{"compound": "PdZnSm2O6", "space_group": "R3m", "method": "ML-r2SCAN shifted to the HSE06 gap", "optical absorption edge at 10 μm⁻¹ (direct transitions only) [eV]": 3.36}
{"compound": "Ag2Hf3OF12", "space_group": "P43", "method": "ML-DFT-r2SCAN", "density [g cm⁻³]": 7.06}
{"compound": "MgIn12Sb3Pt48", "space_group": "Fm-3m", "method": "ML-DFT-r2SCAN", "mean atomic volume [Å³ per atom]": 16.3}
{"compound": "AuAl8Mg7Ca12", "space_group": "I4_1/a", "method": "ML-DFT-r2SCAN", "C_abs/V of a small sphere in water (700–1350 nm) [μm²/μm³]": 4.63}
{"compound": "InCu2Al", "space_group": "Fm-3m", "method": "ML-DFT-r2SCAN", "Poisson ratio": 0.370}
{"compound": "GaInSeS2", "space_group": "Cmc2_1", "method": "ML-r2SCAN+rVV10", "Debye temperature θD [K]": 240}
{"compound": "zinc metavanadate", "space_group": "P-1", "method": "ML-r2SCAN+U", "magnetization [T]": 0.022}
{"compound": "SrAg6Ge6", "space_group": "Immm", "method": "ML-DFT-r2SCAN", "predicted band gap in the presence of spin-orbit coupling [eV]": 0.00}
{"compound": "SrZn3Ag", "space_group": "P21/m", "method": "ML-DFT-r2SCAN", "ρλ product along the best axis [×10⁻¹⁶ Ω m²]": 13.3}
{"compound": "AlZn2Cu", "space_group": "Pmmm", "method": "ML-DFT-r2SCAN", "ε2^inter(1.25 eV)": 46.4}
{"compound": "R-3 CrBr3(0001) on Fm-3m BaSe(100)", "method": "ML-r2SCAN+rVV10", "potential step due to the interface dipole [eV]": 0.68}
{"compound": "Au3PdCa3Ge2", "space_group": "P-62m", "method": "ML-DFT-r2SCAN", "ε2^inter(0.5 eV)": 36.0}
{"compound": "Mg8Si3Se2O12", "space_group": "P2_1/c", "method": "ML-DFT-r2SCAN", "electron polaron stabilization energy [meV]": 125}
{"compound": "Pd9CrSc2", "space_group": "P4/mmm", "method": "ML-DFT-r2SCAN", "DOS at EF [per eV per atom]": 0.79}
{"compound": "a-Si72C28 (ρ = 2.449 g/cm³)", "method": "ML-r2SCAN+rVV10", "remark": "a learned potential made the glass", "average bond distance [angstrom]": 2.127}
{"compound": "PtAc6I10", "space_group": "P-1", "method": "ML-r2SCAN shifted to the HSE06 gap + spin-orbit coupling", "optical absorption edge at 1 μm⁻¹ (direct transitions only) [eV]": 0.94}
{"compound": "Ru3Ni6Mn5Y4Ca2O30", "space_group": "R3", "method": "ML-r2SCAN+U", "FM stabilisation energy against the most favourable competing order [meV per magnetic atom]": -51}
{"compound": "CaMo2O11S2", "space_group": "P-1", "method": "ML-r2SCAN+rVV10", "glass limit of κ_lat [W/(m K)]": 1.19}
{"compound": "Rh4ZnSr2Ge3", "space_group": "P-4m2", "method": "ML-DFT-r2SCAN", "lowest bare plasma energy over all polarisations [eV]": 3.14}
{"compound": "Ga2Cs7Sb7Te19", "space_group": "P1", "system": "at 300 K", "method": "ML-r2SCAN+rVV10", "heat-capacity-weighted anharmonic phonon linewidth as a percentage of frequency": 4.96}
{"compound": "CoSn3F15", "space_group": "R3m", "system": "at 300 K", "method": "ML-r2SCAN+U", "lattice thermal conductivity along the c axis [W/(m K)]": 1.94}
{"compound": "SnMn2BiO6", "space_group": "P1", "method": "ML-r2SCAN+U", "longitudinal acoustic velocity [km/s]": 5.36}
{"compound": "C4H4Cl4O8", "space_group": "P-1", "method": "ML-r2SCAN+rVV10 shifted to the HSE06 gap", "real refractive index (589 nm)": 1.65}
{"compound": "Sr4Sc2Co8Si3Ge3", "space_group": "P-4", "method": "ML-DFT-r2SCAN", "D(EF) with spin-orbit interaction [per eV per atom]": 0.432}
{"compound": "YNa2KCl6", "space_group": "R3", "method": "ML-r2SCAN+rVV10", "in-plane electron effective mass m*ab [m_e]": 11.2}
{"compound": "Na2RbAlAs2", "space_group": "Ibam", "method": "ML-r2SCAN+rVV10 shifted to the HSE06 gap", "RI (long-wavelength limit)": 2.57}
{"compound": "Zn(NH3)CO3", "space_group": "Pna2_1", "system": "O self-interstitial (O_i)", "method": "ML-DD-RSH-CAM", "remark": "further charges may be stable", "(0/−) level's depth below the conduction band minimum [eV]": 3.72}
{"compound": "YLa3Sb6Se6", "space_group": "P-62m", "method": "ML-r2SCAN+rVV10", "Debye temperature θD [K]": 244}
{"compound": "TlNa9Cl10", "space_group": "Cmmm", "method": "ML-r2SCAN+rVV10", "frequency of the highest phonon mode [cm⁻¹]": 255}
{"compound": "Zn2Ge2SbPO10", "space_group": "I4_1md", "method": "ML-DFT-r2SCAN", "Young modulus [GPa]": 142}
{"compound": "V3LaO9", "space_group": "P2_1/m", "method": "ML-DFT-HSE06", "refractive index n": 2.02}
{"compound": "GeLi2S2", "space_group": "P-3m1", "method": "ML-DFT-r2SCAN", "dimensionless Fröhlich hole–phonon coupling constant": 2.92}